Formula, Space group, Theory, Remark, Result
InP2, R-3m, ML-HSE06+D3, -, energy of formation -0.1 eV per atom
GeSi2P4, P-42m, ML-r²SCAN+rVV10, -, energy of formation -0.1 eV per atom
amorphous GaSiS (atomic ratio Ga:Si:S = 27:21:52), -, ML-r²SCAN with HSE06's shift, a learned potential made the glass; this method failed a lab check, estimated Tauc gap 1.8 eV
BaBiO2I, P21/m, ML-r²SCAN, -, bulk modulus 30 GPa